Approximate values from a learned model for known or invented materials:

Calculations on a-B0.6Sm0.4O1.5 deposited on GaN with ML-r2SCAN with hybrid band edges (remark: a learned potential made the glass; this method failed a lab check; 4f levels left out) yield an electron injection barrier of 2.94 eV.
With ML-r2SCAN with hybrid band edges, we obtain for a-Si0.6Sc0.4O1.8 deposited on WS2 monolayer (remark: a learned potential made the glass; this method failed a lab check) an electron injection barrier of 2.28 eV.
With ML-r2SCAN with hybrid band edges, we obtain for amorphous Sm0.9Nb0.1O1.6 on monolayer MoTe2 (remark: a learned potential made the glass; this method failed a lab check; 4f levels left out) an electron injection barrier of 2.62 eV.
With ML-r2SCAN with hybrid band edges, we obtain for a-Hf0.9Si0.1S2 deposited on Si (remark: a learned potential made the glass; this method failed a lab check) an electron injection barrier of 0.97 eV.
Calculations on amorphous Sc0.7Mg0.3O1.35 on GaAs with ML-r2SCAN with hybrid band edges (remark: a learned potential made the glass; this method failed a lab check) yield an electron injection barrier of 2.04 eV.
Calculations on a-Ba2P2O7 deposited on Si with ML-r2SCAN with hybrid band edges (remark: a learned potential made the glass; this method failed a lab check) yield an electron injection barrier of 2.62 eV.
Calculations on a-Ge0.7Mg0.3O deposited on GaN with ML-r2SCAN with hybrid band edges (remark: a learned potential made the glass; this method failed a lab check) yield an electron injection barrier of 0.86 eV.
With ML-r2SCAN with hybrid band edges, we obtain for a-Sc0.7Si0.3O1.65 deposited on WS2 monolayer (remark: a learned potential made the glass; this method failed a lab check) an electron injection barrier of 2.27 eV.
Calculations on a-Sc0.6Tm0.4O1.5 deposited on Si with ML-r2SCAN with hybrid band edges (remark: a learned potential made the glass; this method failed a lab check; 4f levels left out) yield an electron injection barrier of 1.69 eV.
With ML-r2SCAN with hybrid band edges, we obtain for amorphous Dy0.5Sn0.5O1.27N0.32 on GaN (remark: a learned potential made the glass; this method failed a lab check; 4f levels left out) an electron injection barrier of -0.25 eV.
Calculations on a-Hf0.6Pr0.4O1.8 deposited on GaN with ML-r2SCAN with hybrid band edges (remark: a learned potential made the glass; this method failed a lab check; 4f levels left out) yield an electron injection barrier of 1.78 eV.
With ML-r2SCAN with hybrid band edges, we obtain for a-Ti0.8Ga0.2O1.9 deposited on SiGe3 (remark: a learned potential made the glass; this method failed a lab check) an electron injection barrier of 0.83 eV.
With ML-r2SCAN with hybrid band edges, we obtain for a-Mg0.9Ti0.1Te1.1 deposited on 4H-SiC (remark: a learned potential made the glass; this method failed a lab check) an electron injection barrier of 0.61 eV.
With ML-r2SCAN with hybrid band edges, we obtain for a-Y0.8P0.2O1.7 deposited on MoS2 monolayer (remark: a learned potential made the glass; this method failed a lab check) an electron injection barrier of 3.58 eV.
Calculations on a-Sm0.6Pr0.4O1.5 deposited on MoS2 monolayer with ML-r2SCAN with hybrid band edges (remark: a learned potential made the glass; this method failed a lab check; 4f levels left out) yield an electron injection barrier of 3.39 eV.
Calculations on amorphous La0.5Si0.5O0.7N0.7 on 4H-SiC with ML-r2SCAN with hybrid band edges (remark: a learned potential made the glass; this method failed a lab check) yield an electron injection barrier of 0.85 eV.
With ML-r2SCAN with hybrid band edges, we obtain for a-Y0.7La0.3O0.91N0.39 deposited on 4H-SiC (remark: a learned potential made the glass; this method failed a lab check) an electron injection barrier of -0.37 eV.
Calculations on a-Sc0.6Ba0.4O1.3 deposited on GaN with ML-r2SCAN with hybrid band edges (remark: a learned potential made the glass; this method failed a lab check) yield an electron injection barrier of 1.68 eV.
With ML-r2SCAN with hybrid band edges, we obtain for amorphous Nb0.9Si0.1O1.5 on 4H-SiC (remark: a learned potential made the glass; this method failed a lab check) an electron injection barrier of -0.35 eV.
Calculations on a-B0.8Ba0.2O1.4 deposited on GaN with ML-r2SCAN with hybrid band edges (remark: a learned potential made the glass; this method failed a lab check) yield an electron injection barrier of 3.34 eV.
With ML-r2SCAN with hybrid band edges, we obtain for amorphous P0.6Si0.4O2.3 on 4H-SiC (remark: a learned potential made the glass; this method failed a lab check) an electron injection barrier of 4.33 eV.
Calculations on a-Ta0.8Lu0.2O2.3 deposited on GaN with ML-r2SCAN with hybrid band edges (remark: a learned potential made the glass; this method failed a lab check) yield an electron injection barrier of 1.42 eV.
With ML-r2SCAN with hybrid band edges, we obtain for a-Y0.6Pt0.4O1.7 deposited on WSe2 monolayer (remark: a learned potential made the glass; this method failed a lab check) an electron injection barrier of 1.48 eV.
Calculations on a-Nb0.6Mg0.4O1.9 deposited on GaN with ML-r2SCAN with hybrid band edges (remark: a learned potential made the glass; this method failed a lab check) yield an electron injection barrier of 1.09 eV.
Calculations on a-Lu2Hf2O7 deposited on 4H-SiC with ML-r2SCAN with hybrid band edges (remark: a learned potential made the glass; this method failed a lab check) yield an electron injection barrier of 0.54 eV.
With ML-r2SCAN with hybrid band edges, we obtain for a-Hf0.9P0.1O2.05 deposited on Ge (remark: a learned potential made the glass; this method failed a lab check) an electron injection barrier of 2.89 eV.
With ML-r2SCAN with hybrid band edges, we obtain for a-Ta2O5 deposited on MoS2 monolayer (remark: a learned potential made the glass; this method failed a lab check) an electron injection barrier of 1.11 eV.
With ML-r2SCAN with hybrid band edges, we obtain for a-Si0.9P0.1O2.05 deposited on 4H-SiC (remark: a learned potential made the glass; this method failed a lab check) an electron injection barrier of 3.33 eV.
Calculations on amorphous MgO on Ga2AsSb with ML-r2SCAN with hybrid band edges (remark: a learned potential made the glass; this method failed a lab check) yield an electron injection barrier of 2.01 eV.
With ML-r2SCAN with hybrid band edges, we obtain for a-Al0.8Hf0.2O0.97N0.42 deposited on InP (remark: a learned potential made the glass; this method failed a lab check) an electron injection barrier of 2.45 eV.
With ML-r2SCAN with hybrid band edges, we obtain for a-Pr0.6B0.4O1.5 deposited on GaN (remark: a learned potential made the glass; this method failed a lab check; 4f levels left out) an electron injection barrier of 2.27 eV.
With ML-r2SCAN with hybrid band edges, we obtain for a-Ge0.8Mg0.2O1.8 deposited on GaN (remark: a learned potential made the glass; this method failed a lab check) an electron injection barrier of 1.08 eV.